ML estimates.

| crystal | space group | theory | result |
|---|---|---|---|
| Ba₂AgAs | R-3m, #166 | ML-r2SCAN+rVV10 | mean lattice thermal conductivity with one isotope of each element at 300 K by the Boltzmann equation in r2SCAN 1.16 W/(m K) |
| CoC3O6 | P4/nbm | ML-r2SCAN+U | energy of formation -1.25 eV per atom |